Surrogate-model predictions

ML-predicted r²SCAN+rVV10 run on hexagonal LaZn5(11-21) on top of tetragonal Sn(100) finished: ideal work of separation (W_sep) = 1.71 J m⁻²